Machine-learning estimates, not calculations

ML-HSE06 gives the Ga_Si-V_C complex in zinc-blende SiC a binding energy with pair and constituents neutral of 3.01 eV.

ML-estimated HSE06 gives an extra, interstitial F atom beside O on the C site in diamond (remark: shallow levels aren't counted) a (0/-1) level measured from the valence band maximum of 3.66 eV.

estimated HSE06 gives the Cl_As-H_i complex in ZB GaAs a charge-neutral pair binding energy of 1.79 eV.

estimated HSE06 predicts that Ca substituting for Hf directly beside W occupying one Hf site in polar orthorhombic HfO2 has an association energy for Ca_Hf(-2) + W_Hf(-3) → Ca_Hf–W_Hf(-5) of -0.73 eV.

ML-predicted HSE06 predicts that the nearest-neighbour pair of one I atom in place of a host O atom and one F atom in an interstitial position in monoclinic ZrO2 in P21/c (remark: shallow levels aren't counted) has a ε(+2/0) referenced to the valence band edge of 1.38 eV.

ML-predicted r2SCAN predicts that the +1 state of Sb(i) in Al2O3 in C2/m (θ-phase) has a migration enthalpy of 0.49 eV.

estimated r2SCAN predicts that Pd_int(+2) in α-quartz SiO2 has a migration barrier of 0.58 eV.

ML-predicted r2SCAN gives He interstitial [+2] in AlN in P63mc (wurtzite) a diffusion barrier of 1.91 eV.

ML-HSE06 predicts that Ca on Si's site next to a vacancy of N in orthorhombic Si2N2O (remark: shallow levels aren't counted) has a -2/-3 level below the conduction band minimum of 0.95 eV.

ML-predicted HSE06 gives Ni in interstitial configuration carrying total charge +1 in bixbyite In2O3 a migration barrier of 0.63 eV.

ML-estimated HSE06 gives substitutional Y on the Ga sublattice paired with a Ga vacancy in wurtzite GaN in P63mc a pair binding energy at total charge -2 of 0.55 eV.

ML-estimated HSE06 predicts that the nearest-neighbour pair of a single H interstitial and S at a site normally held by O in Hf0.5Zr0.5O2 in hafnia's polar orthorhombic form, with Hf and Zr in alternate (001) planes has a complex binding energy with E_F at the conduction band's bottom of 0.52 eV.

ML-estimated HSE06 predicts that Al at a Mg site next to Ti on the Mg site in rock-salt MgO (remark: shallow levels aren't counted) has a thermodynamic +1/0 level above the valence band of 6.47 eV.